Within ML-r2SCAN+rVV10 shifted to the HSE06 gap, C10H8ClN3O4 [P21] is found to have a V-number of 13.1.

Within ML-r2SCAN shifted to the HSE06 gap, SnMgBaF$_{6}$ [P3, no. 143] is found to have a V-number of 37.1.

CsTa3O8 [Ibam] was studied in ML-r2SCAN shifted to the HSE06 gap, where its V-number equals 31.1.

MgCuSrF$_{7}$ [P2$_{1}$/c, no. 14] was studied in ML-r2SCAN shifted to the HSE06 gap, where its V-number equals 19.3.

Within ML-r2SCAN with independent particles and HSE06's gap, beta-zinc molybdenum oxide is found to have a V-number of 16.9.

LiICl$_{6}$ [C2/m, no. 12] was studied in ML-r2SCAN shifted to the HSE06 gap + SOC, where its V-number equals 4.48.

C$_{13}$H$_{10}$BrNO [P$\bar{1}$, no. 2] was studied in ML-r2SCAN+rVV10 shifted to the HSE06 gap, where its V-number equals 13.3.

C$_{9}$H$_{8}$BrN$_{3}$As [P$\bar{1}$, no. 2] was studied in ML-r2SCAN+rVV10 shifted to the HSE06 gap, where its V-number equals 12.1.